# Properties predicted by machine learning

Within an ML model of a dielectric-dependent hybrid + spin-orbit coupling, NaTa0.75Sb0.25O3/SrSnO3, (001) orientation, at the in-plane lattice constant of Sr0.5Ca0.5Zr0.75Ti0.25O3 (remark: this method failed a lab check) is found to have a band offset VBM(NaTa0.75Sb0.25O3) − VBM(SrSnO3) of 0.36 eV.
Within ML-r2SCAN+rVV10 with HSE06 band edges, the NiSi2(111)–1L PtS2 interface (remark: this method failed a lab check) is found to have an n-type Schottky barrier of 0.93 eV.
Within ML-r2SCAN, a (10-1)-oriented surface of PdAl3 (P21/m, no. 11) is found to have a workfunction of 4.26 eV.
Within ML-r2SCAN with HSE06 band edges, an In_Cd center in CdSnP14 (Pnma, no. 62) (remark: further charges may be stable) is found to have an E(0/-) - E_VBM of 1.40 eV.
LiRhS2 (P-3m1, no. 164) was studied in ML-HSE06, where its electronic contribution to the dielectric constant equals 9.5.
Within ML-r2SCAN+rVV10, Si2SnO6 (P-421m, no. 113) is found to have an estimated band-gap energy of 3.54 eV.
Within ML-r2SCAN, a (170)-oriented surface of MoTcB3 (Cmcm, no. 63) is found to have a workfunction of 4.77 eV.
V on Ga's site in CaGa2Se4 (Fddd) was studied in ML-HSE06 (remark: further charges may be stable), where its E(+/0) - E_VBM equals 0.42 eV.
Rb2Li2GaO4 (P-1) was studied in ML-r2SCAN+U, where its effective mass of holes equals 7.2 m_0.
P63/mmc La(0001) on Fm-3m YH2(111) was studied in ML-r2SCAN+rVV10 (remark: this method failed a lab check), where its work per unit area to separate the interface into two free surfaces equals 1.45 J/m2.
In37Pb17Te17S29 glass was studied in ML-r2SCAN+rVV10 (remark: a learned potential made the glass), where its energy of formation equals -0.44 eV atom⁻¹.
Within ML-r2SCAN, dilute-limit Ca incorporation in Sc (Im-3m, no. 229) is found to have an impurity solution energy relative to its pure element of 1.04 eV.